Estimates from a network trained on simulations for real and hypothetical materials (not simulated directly)

At the ML-r²SCAN level, the (010) surface of KO2 (Pnnm) shows a valence band maximum below the vacuum level of 3.71 eV.